Q: What does ML-r2SCAN+SOC give for RbMg2InSe4 (I-42m)?
A: The conduction-band spin splitting is 0.0 meV.